Rough figures, taken from calculations and perturbed at random

crystal & space group & case & theory & remark & result \\
\hline
silicon & - & As substituting for Si and C at a site normally held by Si on neighbouring sites & approximate HSE06 & - & binding energy at E_F = the conduction band's bottom 0.15 eV \\
θ-Al2O3 & - & silicon atom occupying an aluminum site paired with an aluminum vacancy & approximate HSE06 & the host may rearrange around Si_Al–v_Al(0); the host may rearrange around Si_Al–v_Al(-1) & 0/-1 charge-state transition energy above the VBM 1.56 eV \\
monoclinic HfO2 & - & nearest-neighbour pair of Ta at a site normally held by Hf and an interstitial N atom & approximate HSE06 & Ta_Hf–N_i(-2) can rearrange into a lower defect; Ta_Hf–N_i can rearrange into a lower defect & ε(-2/-3) − E_V 4.83 eV \\
wurtzite GaN & P63mc & C_Ga substitutional defect and In substituting for Ga on neighbouring sites & approximate HSE06 & - & binding energy, neutral complex from neutral partners 0.56 eV \\
wurtzite AlN & - & first-neighbour pair formed by a vacancy left by a missing Al atom and the H interstitial & approximate HSE06 & - & transition level below conduction band (+1/0) 4.08 eV \\
HfZrO4 & Pc & La_Hf-La_Hf pair, an ordered alloy & approximate HSE06 & La_Hf–La_Hf(-2) can rearrange into a lower defect; La_Hf–La_Hf can rearrange into a lower defect & equilibrium binding energy at the conduction band's bottom -0.03 eV \\
β-Ga2O3 & C2/m & nearest-neighbour pair of substitutional Ti on the Ga site and the O_i defect & approximate HSE06 & - & binding energy with the Fermi level at mid-gap -0.02 eV \\
4H-SiC & - & diffusing Fe interstitials in the 0 charge state, unpaired electrons: 2 & approximate r2SCAN & - & diffusion barrier (within the (0 0 1) plane) 2.08 eV \\